Ta2HfSi(001) surface (P4_2/n) was studied in ML-r2SCAN, where its specific surface energy equals 2.54 J m-2.
Within ML-r2SCAN+rVV10, BeZnO2(120) surface (Pna2_1) is found to have a specific surface energy of 1.50 J m-2.
Within ML-r2SCAN, K3BiO4(021) surface (P2/c) is found to have a specific surface energy of 0.45 J m-2.
The (110) surface of Rb2SrBr4 (Cmce) was studied in ML-r2SCAN, where its specific surface energy equals 0.15 J m-2.